These calculated values have been blurred a little, so none is exact

theta-Al₂O₃, fluorine-hydrogen pair (F_O–Hᵢ) | approximate HSE | complex binding energy ((F_O–Hᵢ)•• from F_O• + Hᵢ•, energy released on pairing): -0.68 eV
zinc-blende GaAs, oxygen-tellurium pair (O_As–Te_As) | approximate HSE (remark: the host may rearrange around O_As–Te_As(0); the host may rearrange around O_As(-1)) | complex binding energy (Fermi level at the conduction band minimum, energy released on pairing): 0.94 eV